Estimated by a model fitted to DFT

With ML-estimated HSE06 hybrid DFT, we obtain for the complex formed by indium at the hafnium position and iron at the hafnium position in ferroelectric orthorhombic HfO2 (remark: shallow levels aren't counted) a transition level above valence band (+1/0) of 0.66 eV.

Calculations on the complex formed by titanium at the carbon position and a carbon antisite on the silicon site in 4H-SiC with ML-predicted HSE06 hybrid DFT (remark: shallow levels aren't counted) yield a transition level above valence band (+2/+1) of 0.54 eV.